ML-r2SCAN+rVV10 predicts that the rhodium(111)/single-layer molybdenum disulfide junction has an unrelaxed W_sep of 1.67 J/m². ML-r²SCAN gives a dilute Si solute in Zr [P6₃/mmc] a solution energy relative to the elemental solute of -0.98 eV.